These calculated values have been blurred a little, so none is exact

Within approximate HSE06, Mg substituting for Hf directly beside Ta occupying one Hf site in polar orthorhombic HfO2 (remark: the host may rearrange around Mg_Hf–Ta_Hf(+1)) is found to have an energy of the +1/-1 transition below the conduction band bottom of 4.98 eV. A nearest-neighbor pair of a missing oxygen atom and substitutional silicon on the germanium sublattice in rutile GeO2 was studied in approximate HSE06, where its charge transition level (+2/0) below the conduction band minimum equals 1.69 eV.